Task: estimate the ML-r²SCAN with HSE06 band edges result for substitutional Nd on the Sn site in Sn3N4 (tin nitride) (Fd-3m, cubic) (remark: further charges may be stable; 4f levels left out).
Answer: acceptor ionization energy (-/0) 0.30 eV